Calculated results with some random noise added

- Hf0.5Zr0.5O2 in hafnia's polar orthorhombic form, with Hf and Zr in alternate (001) planes, complex of F at a site normally held by O and the Y-on-Hf substitution at nearest-neighbour separation: approximate HSE06 binding energy (positive if they attract) (F_O(+1) + Y_Hf(0) → F_O–Y_Hf(+1)) -0.26 eV
- monoclinic ZrO2, Ge on Zr's site next to Ge on Zr's site: approximate HSE06 reaction energy gain for Ge_Zr(-2) + Ge_Zr(0) → Ge_Zr–Ge_Zr(-2) 0.56 eV